Properties predicted by machine learning for materials that may not exist:

MgZrNiRh (F-43m); ML-r2SCAN meta-GGA; cohesive energy: 4.91 eV/atom